formula; space group; system; theory; result
Cu2O(111) covered by CoAsS(010); -; -; ML-r²SCAN+rVV10 with HSE06 band edges; valence offset (film less substrate) -0.17 eV
Rb2GdScO4; P2/m; (001) surface; ML-r²SCAN+rVV10; surface energy 0.66 J/m2